Compound; Symmetry; System; Functional; Remark; Formation energy at the VBM for charge state -1 [eV]
tetragonal SrMg3SiN4; I4_1/a, #88; strontium-on-magnesium antisite defect, in the growth that favours it most; ML-r²SCAN with HSE06 band edges; further charges may be stable; 5.31
trigonal BiGaTeO6; P312, #149; tin substitutional on bismuth, in the growth that favours it most; ML-r²SCAN with HSE06 band edges; further charges may be stable; 4.31
triclinic TeO3; P-1, #2; interstitial oxygen, in the growth that favours it most; ML-r²SCAN with HSE06 band edges; further charges may be stable; 6.67
tetragonal MgZnSe2; P-4m2, #115; lithium substitutional on magnesium, in the growth that favours it most; ML-r²SCAN+rVV10 with HSE06 band edges; further charges may be stable; 1.58